Surrogate-model predictions

## Ce(111) in contact with GaPO4(01−12) (berlinite type)
estimated r2SCAN+rVV10 results
remark: this method failed a lab check: a work of adhesion's change between two substrates
work of separation: 2.27 J/m²

## film of hexagonal BeO(10-10) on trigonal CaMg2As2(10-11)
estimated r2SCAN+rVV10 results
work of separation: 0.7 J/m²

## film of hexagonal Ru2B3(10-10) on body-centered tetragonal In(101)
estimated r2SCAN+rVV10 results
work of separation: 2.27 J/m²

## Y(0001) in contact with ScPO4(100) (zircon type)
estimated r2SCAN+rVV10 results
remark: this method failed a lab check: a work of adhesion's change between two substrates
work of separation: 1.44 J/m²

## film of orthorhombic ZrTe5(010) on hexagonal Nb2AlC(0001)
estimated r2SCAN+rVV10 results
work of separation: 2.15 J/m²

## film of MAX-phase Ti2AlN(10-10) on bcc Na(110)
estimated r2SCAN+rVV10 results
work of separation: 0.78 J/m²

## film of fcc Co(100) on tetragonal CoSn2(100)
estimated r2SCAN+rVV10 results
work of separation: 2.18 J/m²

## Ru(0001) in contact with PtSi(210) (MnP type)
estimated r2SCAN+rVV10 results
remark: this method has passed no lab check, and failed one on pairs that react
work of separation: 3.34 J/m²